Machine-learning estimates for known or invented materials (not simulated directly):

Hf2 Nd2 O9 Si1 [C2/m, monoclinic], Si antisite on the Hf site (SiHf), in the growth regime where the defect forms most readily by ML-r2SCAN with HSE06 band edges (remark: further charges may be stable) => defect formation energy at mid-gap 2.22 eV
O4 Sn1 Ti1 [Cmmm, orthorhombic], Ga atom occupying a Ti lattice site (GaTi) by an ML model of the study of a defect (r2SCAN, against HSE06's band edges) (remark: further charges may be stable) => defect formation energy (DFE) with E_F at the center of the band gap, under defect-favoring growth conditions 0.62 eV
magnesium zirconate [R3c, rhombohedral], H interstitial defect (H(i)) by an ML model of the study of a defect (r2SCAN, against HSE06's band edges) (remark: further charges may be stable) => defect formation energy (DFE) with E_F at the center of the band gap, under defect-favoring growth conditions 0.95 eV
Ga1 Hg2 Mo4 Se4 Te6 [Cmm2, orthorhombic], C atom occupying a Se lattice site (CSe), in the growth regime where the defect forms most readily by ML-r2SCAN with HSE06 band edges (remark: further charges may be stable) => defect formation energy at mid-gap 3.34 eV
calcium oxide [Fm-3m, cubic], native O interstitial (O(i)), in the growth regime where the defect forms most readily by ML-r2SCAN with HSE06 band edges (remark: further charges may be stable) => defect formation energy at mid-gap 2.44 eV
AgAl5S8 [F-43m], Al vacancy, in the growth that favours it most by ML-r2SCAN with HSE06 band edges (remark: further charges may be stable) => defect formation energy at mid-gap 0.57 eV
La2 Mg1 O5 Zn1 [I4/mcm, tetragonal], La antisite on the Zn site (LaZn), in the growth regime where the defect forms most readily by ML-r2SCAN with HSE06 band edges (remark: further charges may be stable) => defect formation energy at mid-gap 2.50 eV
BaGeF6 [R-3m], Ga on Ge's site, in the growth that favours it most by ML-r2SCAN with HSE06 band edges (remark: further charges may be stable) => defect formation energy at mid-gap -0.95 eV
Mg1 O3 Zn2 [Imm2, orthorhombic], Cu atom occupying a Zn lattice site (CuZn), in the growth regime where the defect forms most readily by ML-r2SCAN with HSE06 band edges (remark: further charges may be stable) => defect formation energy at mid-gap 0.86 eV
As2 Ba2 Mg1 [Cmc21, orthorhombic], H interstitial defect (H(i)), in the growth regime where the defect forms most readily by ML-r2SCAN+rVV10 with HSE06 band edges (remark: further charges may be stable) => defect formation energy at mid-gap 1.13 eV
silver metaborate [Cc, monoclinic], Be atom occupying a B lattice site (BeB) by an ML model of the study of a defect (r2SCAN, against HSE06's band edges) (remark: further charges may be stable) => defect formation energy (DFE) with E_F at the center of the band gap, under defect-favoring growth conditions 0.12 eV
indium arsenide [F-43m, cubic], vanadium atom occupying an In lattice site, in the growth regime where the defect forms most readily by ML-r2SCAN+rVV10 with HSE06 band edges (remark: further charges may be stable) => defect formation energy at mid-gap 1.22 eV
Ba1 Ca1 Mg1 Te3 [Pnma, orthorhombic], Te vacancy defect (VTe), in the growth regime where the defect forms most readily by ML-r2SCAN+rVV10 with HSE06 band edges (remark: further charges may be stable) => defect formation energy at mid-gap 1.07 eV
As5 Li11 Ti1 [Cm, monoclinic], H interstitial defect (H(i)), in the growth regime where the defect forms most readily by ML-r2SCAN+rVV10 with HSE06 band edges (remark: further charges may be stable) => defect formation energy at mid-gap 1.13 eV
PZT 50/50 [R3m, rhombohedral], H interstitial defect (H(i)), in the growth regime where the defect forms most readily by ML-r2SCAN with HSE06 band edges (remark: further charges may be stable) => defect formation energy at mid-gap 0.68 eV
RbErZnSe3 [Cmcm], N on Se's site by an ML model of the study of a defect (r2SCAN+rVV10, against HSE06's band edges) (remark: further charges may be stable) => defect formation energy (DFE) with E_F at the center of the band gap, under defect-favoring growth conditions 1.31 eV
B13 C2 Li1 [Imma, orthorhombic], O atom occupying a C lattice site (OC), in the growth regime where the defect forms most readily by ML-r2SCAN with HSE06 band edges (remark: further charges may be stable) => defect formation energy at mid-gap 1.68 eV
Ge2 Nb2 S7 [Imm2, orthorhombic], F atom occupying a S lattice site (FS), in the growth regime where the defect forms most readily by ML-r2SCAN+rVV10 with HSE06 band edges (remark: further charges may be stable) => defect formation energy at mid-gap 0.90 eV
Mg3 O4 Zn1 [P-43m, cubic], Rh atom occupying a Mg lattice site (RhMg), in the growth regime where the defect forms most readily by ML-r2SCAN with HSE06 band edges (remark: further charges may be stable) => defect formation energy at mid-gap 1.69 eV
MgMoN2 [P63/mmc], interstitial Sb, in the growth that favours it most by ML-r2SCAN with HSE06 band edges (remark: further charges may be stable) => defect formation energy at mid-gap 8.67 eV
As3 Ge2 P1 Zn2 [C2, monoclinic], Li atom occupying a Zn lattice site (LiZn), in the growth regime where the defect forms most readily by ML-r2SCAN with HSE06 band edges (remark: further charges may be stable) => defect formation energy at mid-gap 0.23 eV
dysprosium oxide [P-3m1, trigonal], P atom occupying an O lattice site (PO), in the growth regime where the defect forms most readily by ML-r2SCAN with HSE06 band edges (remark: further charges may be stable) => defect formation energy at mid-gap 2.68 eV
zinc metatitanate [R-3, rhombohedral], Ta atom occupying a Zn lattice site (TaZn), in the growth regime where the defect forms most readily by ML-r2SCAN with HSE06 band edges (remark: further charges may be stable) => defect formation energy at mid-gap -1.77 eV
Cs5CuBi2 [R-3m], Cs vacancy, in the growth that favours it most by ML-r2SCAN with HSE06 band edges (remark: further charges may be stable) => defect formation energy at mid-gap 0.42 eV
CsNaCa4SiAs2 [P2/m], interstitial H, in the growth that favours it most by ML-r2SCAN with HSE06 band edges (remark: further charges may be stable) => defect formation energy at mid-gap 0.57 eV
yttrium fluoride [Pnma, orthorhombic], O atom occupying a F lattice site (OF), in the growth regime where the defect forms most readily by ML-r2SCAN with HSE06 band edges (remark: further charges may be stable) => defect formation energy at mid-gap 0.76 eV
As1 Be1 P1 Sn1 [I212121, orthorhombic], Sb atom occupying a Sn lattice site (SbSn), in the growth regime where the defect forms most readily by ML-r2SCAN with HSE06 band edges (remark: further charges may be stable) => defect formation energy at mid-gap 1.15 eV
BeS [F-43m], Sc on Be's site, in the growth that favours it most by ML-r2SCAN with HSE06 band edges (remark: further charges may be stable) => defect formation energy at mid-gap 1.67 eV
bismuth sulfide [P-1, triclinic], Bi vacancy defect (VBi), in the growth regime where the defect forms most readily by ML-r2SCAN+rVV10 with HSE06 band edges (remark: further charges may be stable) => defect formation energy at mid-gap 1.00 eV
Al1 Ga1 Se5 Sr2 [Cmc21, orthorhombic], Mg atom occupying a Ga lattice site (MgGa), in the growth regime where the defect forms most readily by ML-r2SCAN+rVV10 with HSE06 band edges (remark: further charges may be stable) => defect formation energy at mid-gap 0.09 eV
B1 O6 Sc3 [Ia-3, cubic], B antisite on the Sc site (BSc), in the growth regime where the defect forms most readily by ML-r2SCAN with HSE06 band edges (remark: further charges may be stable) => defect formation energy at mid-gap 1.93 eV
calcium nitride [C2/m, monoclinic], S atom occupying a N lattice site (SN) by an ML model of the study of a defect (r2SCAN+rVV10, against HSE06's band edges) (remark: further charges may be stable) => defect formation energy (DFE) with E_F at the center of the band gap, under defect-favoring growth conditions 0.73 eV